Machine-learning estimates, not calculations

zircon-type HfSiO4, extra, interstitial H atom beside La substituting for Hf by ML-predicted HSE06 => complex binding energy, La_Hf(+1) + H_i(+1) → La_Hf–H_i(+2) -0.11 eV
cubic GaAs, Ti-on-Ga substitution adjacent to W substituting for Ga by ML-estimated HSE06 => complex binding energy with E_F at the valence band's top -0.66 eV
bixbyite In2O3, nearest-neighbor pair of a Ti_In substitution and La substituting for In by ML-HSE06 => binding energy, neutral complex from neutral partners 0.18 eV
rhombohedral LaAlO3, Sr_La-Ni_i complex by ML-HSE06 => binding energy of the pair in charge state -1 0.21 eV
CuAu-type InGaAs2, Hf_In-Ni_In pair, an ordered alloy by ML-predicted HSE06 => pair binding energy for a Fermi level at the conduction band's bottom 0.22 eV
α-quartz SiO2, substitutional Ag on the Si sublattice next to a Se_O substitution by ML-estimated HSE06 (remark: shallow levels aren't counted) => +1/-1 ionization level above the VBM 2.41 eV
sapphire (Al2O3), Cu atom at an interstitial site beside substitutional F on the O sublattice by estimated HSE06 => complex binding energy for total charge +3 -0.74 eV
ZnS in F-43m, interstitial titanium diffusion, zinc-blende, charge +3 by ML-HSE06 => migration energy 1.53 eV
Si2N2O, Y in interstitial configuration carrying total charge +3, orthorhombic by ML-r2SCAN => kinetic barrier to long-range diffusion 1.3 eV
diamond-cubic Ge, nearest-neighbor pair of Zn on the Ge site and Ga substituting for Ge by ML-HSE06 (remark: shallow levels aren't counted) => energy of the -2/-3 transition above the valence band top 0.5 eV
w-AlN, nearest-neighbor pair of a Se_N substitution and calcium at an aluminum site by ML-predicted HSE06 => binding energy of the complex formed via Ca_Al(+1) + Se_N(+1) → Ca_Al–Se_N(+2) 1.07 eV
zinc-blende ZnSe, copper replacing a zinc atom paired with a copper atom at an interstitial site by ML-HSE06 => binding energy (positive if they attract) (Cu_Zn(-1) + Cu_i(+1) → Cu_Zn–Cu_i(0)) 0.76 eV